Surrogate-model predictions

bixbyite In2O3 in Ia-3, (Nb_{In}–N_{O}) defect complex | ML-estimated HSE06 hybrid DFT | association energy (isolated defects minus complex) for N_{O} (q = +4) + Nb_{In} (q = +2) ⇌ (N_{O}-Nb_{In}) (q = +6) -2.3 eV
zinc-blende Si0.5Ge0.5 in F-43m, (O_{i}–Al_{Si}) defect complex, chemically ordered alloy | ML-HSE06 hybrid DFT | association energy (isolated defects minus complex) for Al_{Si} (q = -1) + O_{i} (q = 0) ⇌ (Al_{Si}-O_{i}) (q = -1) 0.17 eV
beta-Si3N4, (Zn_{Si}–Nb_{Si}) defect complex | estimated HSE06 hybrid DFT | association energy (isolated defects minus complex) for Fermi energy at the valence band edge 0.52 eV
2H-MoS2 in P6_3/mmc, (Ni_{i}–Ag_{Mo}) defect complex | estimated HSE06 hybrid DFT | association energy (isolated defects minus complex) for Ag_{Mo} (q = 0) + Ni_{i} (q = +1) ⇌ (Ag_{Mo}-Ni_{i}) (q = +1) 0.59 eV
B4 ZnO, (Ti_{Zn}–Ga_{Zn}) defect complex | estimated HSE06 hybrid DFT | association energy (isolated defects minus complex) for Fermi energy at the conduction band edge -0.51 eV
anatase TiO2, (Sr_{Ti}–Ca_{Ti}) defect complex | estimated HSE06 hybrid DFT | association energy (isolated defects minus complex) for Ca_{Ti} (q = -2) + Sr_{Ti} (q = 0) ⇌ (Ca_{Ti}-Sr_{Ti}) (q = -2) 0.35 eV
diamond cubic Si in Fd-3m, P on Si's site next to interstitial Cr | ML-HSE06 hybrid DFT | association energy (isolated defects minus complex) for neutral pair from neutral constituents 0.16 eV
hafnon (HfSiO4), complex of interstitial vanadium and boron substituting for silicon | estimated HSE06 hybrid DFT | association energy (isolated defects minus complex) for neutral pair from neutral constituents 5.08 eV